Machine-learning estimates, not calculations

We ran surrogate r2SCAN on the interstitial As atom, q = 0 in SiC (4H) and found that its kinetic barrier to long-range diffusion is 1.81 eV.